Neural-network predictions for possibly hypothetical materials (not calculations)

Nb4Co4Sr7KO24 (P-43m), neutral O vacancy, O-rich by ML-r2SCAN => E_f 1.37 eV
Ti2Ga2N (Cm), neutral N vacancy, N-rich by ML-r2SCAN => E_f 3.87 eV
Si(001)/HfOs interface, with In segregation by ML-r2SCAN => specific interfacial energy 1.12 J m-2
RbHoO2(0001)/Zr3GeO8(001) by ML-r²SCAN+rVV10 with HSE06 band edges (remark: 4f levels left out) => valence-band edge of RbHoO2 above that of Zr3GeO8 4.42 eV
Np3La3Te2As3Se (C2/m) by ML-r²SCAN+rVV10 => ωp 2.11 eV
YNiCuSn (F-43m) by ML-r2SCAN => estimated band gap 0.00 eV
PtRbCsCl4 (P4/mmm) by ML-r²SCAN+rVV10 => conduction-band effective mass 0.85 m0
Pm-3m TiTc(100) on Fm-3m NaF(100), fit 2 by ML-r²SCAN+rVV10 with HSE06 band edges (remark: this method failed a lab check) => n-type SBH 2.17 eV
interface between Y3Al and Al2O3 by ML-r2SCAN (remark: a learned potential made the glass; this method failed a lab check) => EWF 3.40 eV
Cr2AlC(0001)/Ca2Al2O5(010) interface by ML-r²SCAN+rVV10 with HSE06 band edges (remark: this method failed a lab check) => n-type SBH 1.53 eV
Nb4La3O12 (P1) by ML-r²SCAN+U => shear modulus μ 70 GPa
GaCs3S4 (I-42m) by ML-r2SCAN => bulk modulus K 16.6 GPa
NiTe6O13 (R-3) by ML-HSE06 => ion-clamped dielectric constant 4.64
AgGe4N3 (P-43m) by ML-r2SCAN => estimated band gap 0.00 eV
Sc6As3P2Te (C2/m) by ML-r²SCAN+rVV10 => estimated band gap 0.00 eV
GaN/Mg0.375Cd0.25Zn0.375O on GaN(0001) by ML-HSE06 with spin–orbit coupling (remark: this method failed a lab check) => conduction-band edge of Mg0.375Cd0.25Zn0.375O above that of GaN -0.49 eV
interface between crystalline MoTiN2 and Al2O3 by ML-r2SCAN (remark: a learned potential made the glass; this method failed a lab check) => EWF 3.54 eV
NiBaO2 (Cmcm), F substituting for O by ML-HSE06 (remark: further charges may be stable) => acceptor ionization energy (0/-) 1.83 eV
Pt (Fm-3m), dilute La solute by ML-r2SCAN => heat of solution ΔH_sol from the pure element -2.50 eV
MgAg2GeSe4(1 0 3) slab (I-4) by ML-r²SCAN+rVV10 => γ_surf 0.58 J m-2
MnLiRbSe2 (I-4m2), temperature: 300 by ML-r²SCAN+rVV10 => isotopically pure average lattice thermal conductivity at room temperature (r2SCAN, BTE) 2.26 W/(m·K)
BaB2Se6(001)/rhombohedral Al2O3(0001), fit 2 by ML-r²SCAN+rVV10 with HSE06 band edges => valence-band edge of BaB2Se6 above that of Al2O3 1.55 eV
C17H12F4O (P-1) by ML-r²SCAN+rVV10 => effective mass of holes 9.8 m0
C24H38N2O4 (Pbcn) by ML-GW (G₀W₀@HSE06) => estimated band gap 7.24 eV
WNa3CsSe4S (R-3) by ML-r2SCAN => bulk modulus K 15.4 GPa
Ge0.875Sn0.125–Al0.75Ga0.25As0.125P0.875 heterointerface, strained to Si (001) by ML-HSE06 with spin–orbit coupling (remark: this method failed a lab check) => valence-band edge of Ge0.875Sn0.125 above that of Al0.75Ga0.25As0.125P0.875 1.83 eV
KErS2(10-14)/AgGaSe2(110) by ML-r²SCAN+rVV10 with HSE06 band edges (remark: 4f levels left out) => valence-band edge of KErS2 above that of AgGaSe2 -0.78 eV
NiGeF6 (R-3) by ML-HSE06 => estimated band gap 6.29 eV
Cs2CaSe2 (R-3m), (0001) surface by ML-r²SCAN+rVV10 => ionization potential 2.04 eV
Ga2Ge7 (P-6m2) by ML-r2SCAN => mean linear CTE at room temperature 7.8 ppm/°C
Pm-3m VRh3(110) on I-43d Bi4Si3O12(110) by ML-r²SCAN+rVV10 with HSE06 band edges (remark: this method failed a lab check) => n-type SBH 2.18 eV
h-BN monolayer contacted by Re(10-10) by ML-r²SCAN+rVV10 => work of adhesion W_adh for rigid separation 0.72 J m-2